Surrogate-model predictions for known or invented materials (not simulated directly)

We ran ML-r2SCAN with HSE06 band edges on As on Si's site in Si3N4 (Fd-3m) (remark: further charges may be stable) and found that its transition level above valence band (0/-1) is 3.98 eV.
We ran ML-r2SCAN+rVV10 on TlAgInCl5 (C2/c) and found that its formation energy is -1.15 eV/atom.